A fitted model's guesses for materials that may not exist:

CsPrS$_{2}$ (R-3m), at T = 300 K by ML-r2SCAN+rVV10 -> isotopically pure κ$_{ph}$ 3.3 W/(m K)
a-Ga$_{0.7}$Zr$_{0.3}$O$_{1.65}$/Si by ML-r2SCAN with hybrid band edges (remark: a learned potential made the glass; this method failed a lab check) -> electron tunneling barrier 0.22 eV
Bi$_{3}$TaO$_{7}$ (P-1), V$_\text{Bi}$, growth conditions most conducive to defect formation by ML-r2SCAN with HSE06 band edges (remark: further charges may be stable) -> defect formation energy with E$_{F}$ halfway between the VBM and CBM 0.46 eV
two-layer VRuSe$_{4}$ by ML-r2SCAN+rVV10 (remark: this method failed a lab check) -> work of adhesion 0.376 J/m²